Predictions of a model fitted to DFT for possibly hypothetical materials.

- Bi₂Ag₄TeO₁₄ (space group R-3m): ML-HSE06 estimated bandgap 0.0 eV
- InBiLi₂Se₄ (space group P2/m): ML-HSE06 estimated bandgap 1.1 eV
- ordered Mg₀.₅Cd₀.₅S (space group R-3m): ML-GW (G₀W₀@r²SCAN) estimated bandgap 3.0 eV
- ordered Ba₁.₇₅Sr₀.₂₅CdTeO₆ (space group Fm-3m): ML-G0W0 with spin-orbit coupling estimated bandgap 3.2 eV
- K4Na2PdSn2S8 (space group P-1): ML-HSE06 estimated bandgap 2.9 eV
- CoCd₂Tl₃F₉ (space group P-3m1): ML-HSE06 estimated bandgap 4.3 eV
- C₁₀H₈BrNO₃ (space group P2₁): ML-HSE06 estimated bandgap 3.8 eV
- BiIrSe2S (space group Pnma): ML-HSE06+D3 estimated bandgap 1.1 eV
- MoLaCd₂O₅N (space group P2₁): ML-HSE06 estimated bandgap 3.7 eV
- magnesium indium selenide (space group R-3m): ML-HSE06 estimated bandgap 1.3 eV
- RbH₃SO (space group C2/m): ML-HSE06 estimated bandgap 5.0 eV
- Hg₃K₂Br₈ (space group Cm): ML-HSE06 estimated bandgap 3.2 eV